According to ML-HSE06, Al on the Zn site in orthorhombic MgO2Zn (Pmc2_1, #26) (remark: further charges may be stable) has a (+/0) charge transition level above the VBM of 3.82 eV.

At the ML-HSE06 level, F on the S site in orthorhombic CdS2Zn (Pna2_1, #33) (remark: further charges may be stable) shows a (+/0) charge transition level above the VBM of 2.48 eV.

According to ML-r2SCAN with HSE06 band edges, an O vacancy defect in monoclinic Br4OPaRb (C2/m, #12) (remark: further charges may be stable) has a (+/0) charge transition level above the VBM of 2.73 eV.

At the ML-HSE06 level, an Ir-on-Te antisite defect in monoclinic BaH12Ir2La2Te (C2/m, #12) (remark: further charges may be stable) shows a (+/0) charge transition level above the VBM of 1.20 eV.

At the ML-HSE06 level, F on the S site in monoclinic PRuS (P2_1/c, #14) (remark: further charges may be stable) shows a (+/0) charge transition level above the VBM of 0.42 eV.

According to ML-DD-RSH-CAM, a Se vacancy defect in monoclinic CsPSe4Sr (P2_1/m, #11) (remark: further charges may be stable) has a (+/0) charge transition level above the VBM of 1.08 eV.

According to ML-HSE06, Hf on N's site in Ba2HfReN5 (P21/c) (remark: further charges may be stable) has a (+/0) charge transition level above the VBM of 2.03 eV.

According to ML-DD-RSH-CAM, In on the Zn site in tetragonal Cu2S4SiZn (I-42m, #121) (remark: further charges may be stable) has a (+/0) charge transition level above the VBM of 2.31 eV.

According to ML-HSE06, P on the S site in rhombohedral HfS2 (R-3m, #166) (remark: further charges may be stable) has a (+/0) charge transition level above the VBM of 0.53 eV.

According to ML-r2SCAN with HSE06 band edges, Ni on the Cu site in tetragonal AgCu2PSe4 (I-42m, #121) (remark: further charges may be stable) has a (+/0) charge transition level above the VBM of 0.44 eV.

According to ML-r2SCAN with HSE06 band edges, Ta on In's site in InTaO4 (P2/c) (remark: further charges may be stable) has a (+/0) charge transition level above the VBM of 4.85 eV.

According to ML-HSE06, Sn on the Bi site in monoclinic Bi5NO10 (P2_1/c, #14) (remark: further charges may be stable) has a (+/0) charge transition level above the VBM of 2.11 eV.

According to ML-HSE06, Sb on the Te site in tetragonal Ba4In2Se5Te2 (P4/mbm, #127) (remark: further charges may be stable) has a (+/0) charge transition level above the VBM of 0.62 eV.

At the ML-HSE06 level, Ru on the Mg site in trigonal Mg2SSe (P3m1, #156) (remark: further charges may be stable) shows a (+/0) charge transition level above the VBM of 1.36 eV.

At the ML-r2SCAN+rVV10 with HSE06 band edges level, F on the Se site in orthorhombic PbSe (Pnma, #62) (remark: further charges may be stable) shows a (+/0) charge transition level above the VBM of 1.16 eV.

According to ML-r2SCAN with HSE06 band edges, an As vacancy defect in hexagonal AsBaCu (P6_3/mmc, #194) (remark: further charges may be stable) has a (+/0) charge transition level above the VBM of 0.43 eV.

According to ML-HSE06, Fe on the Mg site in orthorhombic CuMgO4V (Cmcm, #63) (remark: further charges may be stable) has a (+/0) charge transition level above the VBM of 0.79 eV.

At the ML-r2SCAN with HSE06 band edges level, a Ga interstitial in orthorhombic Dy3GaS6 (Cmc2_1, #36) (remark: further charges may be stable; 4f levels left out) shows a (+/0) charge transition level above the VBM of 2.68 eV.

According to ML-r2SCAN with HSE06 band edges, Cl on the O site in rhombohedral GeO3Zn (R3c, #161) (remark: further charges may be stable) has a (+/0) charge transition level above the VBM of 3.68 eV.

At the ML-HSE06 level, Sn on Al's site in Al4Sn3O12 (P1) (remark: further charges may be stable) shows a (+/0) charge transition level above the VBM of 4.19 eV.

At the ML-HSE06 level, Sc on the Sn site in orthorhombic O3SnZr (Pnma, #62) (remark: further charges may be stable) shows a (+/0) charge transition level above the VBM of 2.47 eV.

At the ML-r2SCAN with HSE06 band edges level, a Na interstitial in monoclinic CoNa7O4Sb2 (P2_1, #4) (remark: further charges may be stable) shows a (+/0) charge transition level above the VBM of 1.73 eV.

At the ML-HSE06 level, Er on Ca's site in Ca5SeS4 (C2/m) (remark: further charges may be stable; 4f levels left out) shows a (+/0) charge transition level above the VBM of 3.25 eV.

According to ML-HSE06, a Se interstitial in tetragonal BaPt2Se3 (P4_12_12, #92) (remark: further charges may be stable) has a (+/0) charge transition level above the VBM of 0.18 eV.

At the ML-r2SCAN with HSE06 band edges level, an Al vacancy defect in triclinic AlN5Ti3 (P-1, #2) (remark: further charges may be stable) shows a (+/0) charge transition level above the VBM of 0.68 eV.

At the ML-HSE06 level, F on the Se site in tetragonal CuLaOSe (P4/nmm, #129) (remark: further charges may be stable) shows a (+/0) charge transition level above the VBM of 1.16 eV.

According to ML-r2SCAN+rVV10 with HSE06 band edges, Br on the Se site in 2H ε-GaSe (remark: further charges may be stable) has a (+/0) charge transition level above the VBM of 1.24 eV.

According to ML-HSE06, a Te-on-Cd antisite defect in rhombohedral CdMgTe2 (R3m, #160) (remark: further charges may be stable) has a (+/0) charge transition level above the VBM of 0.63 eV.

At the ML-HSE06 level, Cl on the O site in trigonal Cd2Li14O9 (P-3, #147) (remark: further charges may be stable) shows a (+/0) charge transition level above the VBM of 4.27 eV.

According to ML-DD-RSH-CAM, V vacancy in RbVOCl4 (C2) (remark: further charges may be stable) has a (+/0) charge transition level above the VBM of 2.05 eV.

According to ML-HSE06, Mg on the Ag site in monoclinic AgGaSTe (Cc, #9) (remark: further charges may be stable) has a (+/0) charge transition level above the VBM of 1.65 eV.

At the ML-r2SCAN+rVV10 with HSE06 band edges level, an Ag-on-H antisite defect in triclinic AgH2PSe4 (P1, #1) (remark: further charges may be stable) shows a (+/0) charge transition level above the VBM of 0.30 eV.